# Machine-learning estimates for materials that may not exist (not calculations)

Compound, Symmetry, Functional, Result
PtGa5Bi, P4/mmm, ML-r2SCAN, interband ε2 (2 eV) 27.7
Ag(001) in contact with Al-terminated γ-LiAlO2-structured LiAlO2(101), -, ML-r2SCAN+rVV10, spacing 1.72 Å